monoclinic SrGe2 in P21/m, No. 11, (10-1) face by ML-r2SCAN => work function 3.19 eV